Within ML-r2SCAN+rVV10, 2L-Ni2SbSe2 (remark: this method failed a lab check) is found to have a work of separation of 0.49 J m-2.

Within ML-r2SCAN with HSE06 band edges, substitutional N on the O site in orthorhombic Mg3Zn2WO7 (Pbcn, orthorhombic) (remark: further charges may be stable) is found to have an acceptor ionization energy (0/−) of 0.5 eV.

Within ML-r²SCAN, an orthorhombic NbNiRu(211) slab (Imma, orthorhombic) is found to have a γ_surf of 2.5 J m-2.

Within ML-r²SCAN, hexagonal LiSrP (P-6m2, hexagonal) is found to have a r2SCAN-BTE orientationally averaged lattice thermal conductivity at 300 K in the isotopically pure limit of 5 W/(m K).